Sn<sub>2</sub>SeTe(101) (#11), from the bulk band edges by ML-r2SCAN+rVV10 → valence band maximum below the vacuum level 4.53 eV
CaZrTiN<sub>3</sub>(11-20) (#156) by ML-r2SCAN+rVV10 → surface energy γ 1.82 J m-2